Surrogate-model predictions

Calculations on the monoclinic Sr2Ru3O10 (100)/tetragonal ZrO2 (101) interface with estimated r²SCAN+rVV10 (remark: this method failed a lab check: work of separation) yield a work per unit area to separate the interface into two free surfaces of 0.7 J m⁻².
Calculations on P4/mmm MnPt(001) on R-3m SmSI(0001) with estimated r²SCAN+rVV10 (remark: this method failed a lab check: work of separation) yield a work per unit area to separate the interface into two free surfaces of 0.53 J m⁻².
With estimated r²SCAN+rVV10, we obtain for Be(0001) on SrMoO4(001) (scheelite structure) (remark: this method failed a lab check: a work of adhesion's change between two substrates) a reversible work per unit area to separate the interface into two free surfaces of 0.46 J m⁻².
Calculations on the orthorhombic PtF4 (100)/cubic RbCl (100) interface with estimated r²SCAN+rVV10 yield a work per unit area to separate the interface into two free surfaces of 0.42 J m⁻².
Calculations on the orthorhombic Sr2Nb2O7 (010)/orthorhombic Ag2SO4 (011) interface with estimated r²SCAN+rVV10 yield a work per unit area to separate the interface into two free surfaces of 0.84 J m⁻².
With estimated r²SCAN+rVV10, we obtain for the cubic Au (111)/hexagonal Pd2Ge (10-10) interface a work per unit area to separate the interface into two free surfaces of 2.34 J m⁻².
With estimated r²SCAN+rVV10, we obtain for the cubic Cu (100)/tetragonal HfGeO4 (001) interface (remark: this method failed a lab check: work of separation) a work per unit area to separate the interface into two free surfaces of 0.89 J m⁻².
Calculations on the orthorhombic BaI2 (001)/orthorhombic OsAs2 (010) interface with estimated r²SCAN+rVV10 yield a work per unit area to separate the interface into two free surfaces of 0.52 J m⁻².
Calculations on the cubic LaSn3 (100)/orthorhombic NiSi (001) interface with estimated r²SCAN+rVV10 yield a work per unit area to separate the interface into two free surfaces of 2.07 J m⁻².
With estimated r²SCAN+rVV10, we obtain for the MgF2 (101) (rutile type)/AgMg (110) interface (remark: this method failed a lab check: a work of adhesion's change between two substrates) a reversible work per unit area to separate the interface into two free surfaces of 0.78 J m⁻².
Calculations on the cubic HoAs (100)/monoclinic Pt3Si (110) interface with estimated r²SCAN+rVV10 yield a work per unit area to separate the interface into two free surfaces of 2.2 J m⁻².
With estimated r²SCAN+rVV10, we obtain for the ZrN (110) (rock salt type)/Pb (001) interface (remark: this method has passed no lab check, and failed one on pairs that react) a reversible work per unit area to separate the interface into two free surfaces of 1.77 J m⁻².